Machine-learning estimates, not calculations

We ran ML-HSE06 hybrid DFT on a Sr substitutional on Zr paired with a Ta substitutional on Zr (Sr_Zr–Ta_Zr) in monoclinic O2Zr (remark: shallow levels aren't counted) and found that its (-1/+1) defect level below the bottom of the conduction band is 4.12 eV.
We ran surrogate HSE06 hybrid DFT on an Al substitutional on Ca paired with antisite Ca on the F sublattice (Al_Ca–Ca_F) in CaF2 (space group #225) (remark: shallow levels aren't counted) and found that its (-2/0) defect level below the bottom of the conduction band is 0.47 eV.
When an As substitutional on Al paired with a Si substitutional on N (As_Al–Si_N) in AlN is calculated with estimated HSE06 hybrid DFT (remark: shallow levels aren't counted), the (+1/+2) defect level below the bottom of the conduction band is 4.58 eV.
When a Cd substitutional on Zn paired with an interstitial K atom (Cd_Zn–K_i) in cubic SZn is calculated with ML-predicted HSE06 hybrid DFT (remark: shallow levels aren't counted), the (-1/+1) defect level below the bottom of the conduction band is 0.21 eV.
When a C substitutional on As paired with a W substitutional on B (C_As–W_B) in zinc-blende AsB is calculated with estimated HSE06 hybrid DFT (remark: shallow levels aren't counted), the (+1/+2) defect level below the bottom of the conduction band is 1.11 eV.
When a substitutional Au impurity paired with a substitutional Pt impurity (Au_Si–Pt_Si) in Si is calculated with ML-estimated HSE06 hybrid DFT (remark: shallow levels aren't counted), the (0/+1) defect level below the bottom of the conduction band is 0.83 eV.
We ran ML-HSE06 hybrid DFT on a Lu substitutional on In paired with a Mn substitutional on Zn (Lu_In–Mn_Zn) in GaInO4Zn (space group #10) (ordered alloy) (remark: shallow levels aren't counted) and found that its (+1/+2) defect level below the bottom of the conduction band is 2.52 eV.
We ran surrogate HSE06 hybrid DFT on a Li substitutional on Ti paired with an interstitial Co atom (Li_Ti–Co_i) in rutile (O2Ti) (remark: shallow levels aren't counted) and found that its (0/+2) defect level below the bottom of the conduction band is 2.67 eV.
We ran surrogate HSE06 hybrid DFT on a Cl substitutional on Se paired with an interstitial Li atom (Cl_Se–Li_i) in 2H-Se2W (space group #194) (remark: shallow levels aren't counted) and found that its (+1/+2) defect level below the bottom of the conduction band is 0.54 eV.
When vanadium (V, which isn't a vacancy) on Si's site next to interstitial Cl in 4H-SiC (space group P63mc) is calculated with ML-estimated HSE06 hybrid DFT (remark: shallow levels aren't counted), the (+1/+2) defect level below the bottom of the conduction band is 2.53 eV.